Output of a DFT surrogate for real and hypothetical materials.

Crystal	Symmetry	Functional	Phonon contribution to the Helmholtz free energy (T = 298 K) [meV per atom]
MgSe2O7	P-1	ML-r²SCAN	48
Ca<sub>2</sub>In<sub>2</sub>Ga<sub>2</sub>SiSn	P-1	ML-r2SCAN+rVV10	-41
Zn<sub>4</sub>MnS<sub>5</sub>	P3m1	ML-r2SCAN+rVV10	-7
Sr₃TlN₃	Cmce, no. 64	ML-r2SCAN+rVV10	-6
AgScTe<sub>2</sub>S<sub>8</sub>	Imm2	ML-r²SCAN	-22
CdGeAsP	I2<sub>1</sub>2<sub>1</sub>2<sub>1</sub>	ML-r²SCAN	-19
K<sub>2</sub>Sr<sub>3</sub>NbBiO<sub>8</sub>	P4<sub>2</sub>/mmc	ML-r²SCAN	6
ScMo	Pm-3m	ML-r²SCAN	-24
Ag2Se3S	P3m1	ML-r2SCAN+rVV10	-53
PbZn<sub>15</sub>Sn<sub>16</sub>O<sub>48</sub>	R3	ML-r²SCAN	33
Ta<sub>2</sub>MnNbAgS<sub>8</sub>	F-43m	ML-r2SCAN+rVV10	-4
NbSb<sub>3</sub>S<sub>8</sub>	R-3m	ML-r2SCAN+rVV10	-15
CaMnO<sub>3</sub>	P2<sub>1</sub>/c	ML-r²SCAN	48
Hf<sub>2</sub>V<sub>2</sub>Ga<sub>4</sub>C<sub>4</sub>O<sub>21</sub>	P-3c1	ML-r2SCAN+U	74
Ag<sub>2</sub>HgSiSeO<sub>3</sub>	Cm	ML-r²SCAN	-8
AgZn2AlSe4	I-4	ML-r2SCAN+rVV10	-31
Rb7GaP8O24	P1	ML-r²SCAN	47
ZnTiO<sub>3</sub>	Pna2<sub>1</sub>	ML-r²SCAN	40
Zr3FeC2	P63/mmc	ML-r²SCAN	20
Sc<sub>3</sub>Ti<sub>6</sub>Al<sub>6</sub>Ga<sub>2</sub>B	P1	ML-r²SCAN	10
Sr<sub>3</sub>Y<sub>2</sub>Cu<sub>2</sub>PtO<sub>10</sub>	C2/m	ML-r²SCAN	23
Mg₂SiNi₄TeAu	P1	ML-r²SCAN	-14
Ba6Na4In3H18Ru	Pnma	ML-r²SCAN	61
Li<sub>6</sub>Sr<sub>3</sub>Ta<sub>2</sub>O<sub>11</sub>	Pmma	ML-r²SCAN	40
YMoPt<sub>3</sub>O<sub>7</sub>F<sub>7</sub>	C2/m	ML-r²SCAN	36
NaMnAs	P4/nmm	ML-r2SCAN+rVV10	-24
NdPSe<sub>4</sub>	I4<sub>1</sub>/a	ML-r²SCAN	-32
Ca2Rh3Pt	R-3m	ML-r²SCAN	-30
Ge(SbO<sub>3</sub>)<sub>2</sub>	P2<sub>1</sub>/c	ML-r²SCAN	47
Mn5Ga8	R3m	ML-r²SCAN	-26
Li<sub>4</sub>Al<sub>6</sub>O<sub>12</sub>S	I-43m	ML-r²SCAN	68
huntite-type neodymium aluminium borate	-	ML-r²SCAN	94